Q: What does ML-DFT-r2SCAN give for a neutral Ru vacancy in Zr3GeRu (space group Cmcm) (Ru-rich)?
A: The ΔEf is 2.4 eV.

Q: What does ML-DFT-HSE06 give for SrMgSi2S6 (space group P31c)?
A: The predicted band gap is 3.8 eV.